Ba3 Pd1 Sb2 in Pnma
functional: ML-r²SCAN, quasi-harmonic to first order
mean linear thermal expansion at 300 K by r2SCAN: 15.6 10⁻⁶/K

amorphous Ga14P11Se58S17
functional: ML-hybrid DFT (HSE06)
remark: a learned potential made the glass
predicted gap without tail states: 2.03 eV

C14H17NO3 in Cc
functional: ML-hybrid DFT (HSE06)
predicted band gap: 4.29 eV

Si/amorphous Hf0.9Ti0.1O2 interface
functional: ML-r²SCAN with hybrid band edges
remark: a learned potential made the glass; this method failed a lab check
electron barrier: 1.16 eV

amorphous 26.6Bi2O3-49.4MgO-24.1HfO2 (mol%)
functional: ML-DFT (r2SCAN)
remark: a learned potential made the glass
static dielectric constant: 19.6

amorphous Ge11Sb7Se82
functional: ML-r²SCAN+rVV10
remark: a learned potential made the glass
Young's modulus: 13.5 GPa

B1 Hg23 P1 S31 Zn8 in Cm
functional: ML-HSEsol
formation energy: -0.38 eV/atom

Si-terminated La2SiO5 (010) covered by Na (110)
functional: ML-r²SCAN+rVV10 with HSE06 band edges
electron barrier: 1.09 eV

Mg3 O1 Sn1 in Pm-3m, T = 300 K
functional: ML-DFT (r2SCAN)
isotopically pure lattice thermal conductivity: 5.2 W/(m K)

Ca1 O3 Si1 in P-1, O self-interstitial
functional: ML-DD-RSH-CAM
remark: further charges may be stable
transition level above valence band (0/-1): 4.68 eV

film of Hf3Ge2 (111) on SiO2 (001) (I-42d)
functional: ML-r²SCAN+rVV10 with HSE06 band edges
remark: this method failed a lab check
electron barrier: 2.76 eV

B4 Be2 S8 Se9 Sn3 Zr3 in Pnma
functional: ML-r²SCAN and r²SCAN+rVV10
static dielectric constant: 13.2

La3 S1 Se3 in Pm-3m
functional: ML-r²SCAN+rVV10
shear modulus: 34.4 GPa

junction between In0.25Al0.75As0.375P0.625 and AlAs0.0625P0.9375 on a (110) Ge substrate
functional: ML-HSE06 with spin–orbit coupling
remark: this method failed a lab check
hole barrier from the first layer into the second: 0.22 eV

C4 Hf4 Zr1 in C2/m
functional: ML-DFT-PBEsol
predicted band gap: 0.00 eV

HfZr12C3S2N4 in P2/m, (11-1) surface
functional: ML-DFT (r2SCAN)
work function: 3.27 eV

HfGeNi in P4/nmm
functional: ML-DFT (r2SCAN)
formation energy: -0.72 eV/atom

junction between In0.25Ga0.75As and AlAs0.3125Sb0.6875 on a (001) InP substrate
functional: ML-HSE06 with spin–orbit coupling
remark: this method failed a lab check
hole barrier from the first layer into the second: -0.09 eV

Ni3Se2 in R32, (10-14) surface
functional: ML-DFT (r2SCAN)
surface energy: 0.63 J/m2

KTaO3/PbHf0.25Ge0.75O3 on Ba0.5Sr0.5Hf0.25Sn0.75O3(001)
functional: an ML model of a dielectric-dependent hybrid with spin–orbit coupling
remark: this method failed a lab check
electron barrier from the first layer into the second: -0.02 eV

Hf5Sn3/InGaP2 (001) interface
functional: ML-r²SCAN with HSE06 band edges
remark: this method failed a lab check
electron barrier: 0.81 eV

Sr2Al12In9Rh9 in C2/m
functional: ML-DFT (r2SCAN)
formation energy: -0.67 eV/atom

Ge3 Hf1 Mg1 O9 (111) in P-1
functional: ML-DFT (r2SCAN)
ionization energy: 7.46 eV

junction between In0.3125Ga0.6875As and In0.5Al0.5As on a (110) InP substrate
functional: ML-HSE06 with spin–orbit coupling
remark: this method failed a lab check
hole barrier from the first layer into the second: 0.33 eV